A fitted model's guesses for possibly hypothetical materials (not calculations).

tetragonal intermetallic LaMgPt (P4₂mc) was studied in ML-r2SCAN, where its Drude plasma energy ħΩ_p equals 3.73 eV.
triclinic Al₁₆Sn₃SbTe₂Se₂ (P1) was studied in ML-r2SCAN, where its Drude plasma energy ħΩ_p equals 3.08 eV.
Within ML-r²SCAN+rVV10, monoclinic intermetallic Mg₂CdBi₂ (P2/m) is found to have a Drude plasma energy ħΩ_p of 2.27 eV.
Within ML-r²SCAN+rVV10, monoclinic Bi₄InSe₅S₂ (C2/m) is found to have a Drude plasma energy ħΩ_p of 2.15 eV.
tetragonal intermetallic HfRh₂Zn (P4/mmm) was studied in ML-r2SCAN, where its Drude plasma energy ħΩ_p equals 2.63 eV.
Within ML-r2SCAN, monoclinic Y₁₉Si₂Ag₃Rh₆Au₃ (Pm) is found to have a Drude plasma energy ħΩ_p of 1.69 eV.
Within ML-r2SCAN, monoclinic intermetallic Cu₇Zn₃ (C2/m) is found to have a Drude plasma energy ħΩ_p of 8.86 eV.
orthorhombic intermetallic La₅Al₂ (Ibam) was studied in ML-r2SCAN, where its Drude plasma energy ħΩ_p equals 2.38 eV.
Within ML-r2SCAN, orthorhombic magnesium ruthenium boride (MgRuB₄) (Pbam) is found to have a Drude plasma energy ħΩ_p of 2.74 eV.
Within ML-r2SCAN, cubic intermetallic Ta₆InSn (Pm3̄) is found to have a Drude plasma energy ħΩ_p of 3.83 eV.
Within ML-r2SCAN, rhombohedral intermetallic Cu₅Zn₅Ga₂ (R3̄m) is found to have a Drude plasma energy ħΩ_p of 7.13 eV.
tetragonal yttrium scandium indium nitride (YSc₂InN) (P4/mmm) was studied in ML-r2SCAN, where its Drude plasma energy ħΩ_p equals 2.97 eV.